A fitted model's guesses for materials that may not exist.

compound & space group & method & shear modulus [GPa] \\
\hline
Y7Ge2P2 & C2/c & ML-r2SCAN+rVV10 & 42 \\
BaZrOs3PtAl3 & Pmmn & ML-DFT (r2SCAN) & 43 \\
Ta2NbMoCO3 & P3m1 & ML-DFT (r2SCAN) & 116 \\
Sc3Nb4S10 & Cmcm & ML-DFT (r2SCAN) & 57 \\
CaCoSn & F-43m & ML-DFT-PBEsol & 27 \\
Sc3Mg3Ni2Ag & P-62m & ML-DFT (r2SCAN) & 22 \\
HfTiTa2Sn2 & I4mm & ML-DFT (r2SCAN) & 45 \\
Fe5CoP3 & Amm2 & ML-DFT (r2SCAN) & 89 \\
LaZr2Bi & P-31c & ML-DFT (r2SCAN) & 30 \\
Cu2Ge2RuSe8 & P3m1 & ML-DFT (r2SCAN) & 21 \\
Ca3ZnCoO6 & R-3c & ML-r2SCAN+U & 69 \\
Sc5TiSe4 & P4/nmm & ML-DFT (r2SCAN) & 48 \\
BaRh4Al & Cmmm & ML-DFT (r2SCAN) & 53 \\
Ni3Al & Pm-3m & ML-DFT (r2SCAN) & 101 \\
Nb6Cu4Ag2Ge3Bi6 & P1 & ML-DFT (r2SCAN) & 39 \\
α-GaGeTe & - & ML-r2SCAN+rVV10 & 22 \\